Q: What does ML-DFT-HSE06 give for Cd₅Zr₃Sn₂O₁₅ in Cm, monoclinic?
A: The birefringence is 0.025.